Approximate values from a learned model for materials that may not exist

When MgCd₂O₃ [No. 36] is calculated with ML-HSE06, the reflectivity below the band gap is 0.10.
When Ru₄Sb₃ [No. 12] is calculated with ML-r2SCAN, the product of resistivity and mean free path is 24 ×10⁻¹⁶ Ω m².
We ran ML-r2SCAN+rVV10 on CrF [No. 129] and found that its hyperbolic spectral bandwidth Δ(ħω) is 1.02 eV.
When Ti₈MoGa₂ [No. 12] is calculated with ML-r2SCAN, the Drude plasma energy (maximum over directions) is 1.8 eV.